All values below are estimates from a machine-learned model of what the named method would give, not calculations or measurements. Some random noise has been added.

Applied to the S(i)-Br(Sb) complex in zinc-blende gallium antimonide, surrogate HSE06 hybrid DFT gives the E_bind (neutral defects, > 0 is attractive) as 1.53 eV.
Question: For the (Al_i–Li_i) defect complex in zinc-blende gallium arsenide, what is the binding energy (positive if they attract) (between neutral defects) in surrogate HSE06 hybrid DFT? Answer: about 0.8 eV.
Density functional theory with surrogate HSE06 hybrid DFT puts the pair binding energy for neutral defects (> 0 is attractive) for the complex formed by Au incorporated on the B sublattice and Ni in an interstitial position in h-boron nitride (#194) at about 5.28 eV.
In the case of the Si-Sb pair (SiTe–SbTe) in zinc-blende cadmium telluride, the binding energy of the complex (neutral pair from neutral constituents, isolated defects minus complex) from surrogate HSE06 hybrid DFT is 0.38 eV.
In this work, the binding energy (positive if they attract) (between neutral defects) for a Se-on-As substitution adjacent to an O-on-As substitution in zinc-blende boron arsenide at the surrogate HSE06 hybrid DFT level is about 1.2 eV.
